Values estimated by a neural network (not first-principles results)

Within ML-HSE06, Sr₂Ga₂GeO₇ (#4) is found to have an estimated band gap of 4.87 eV.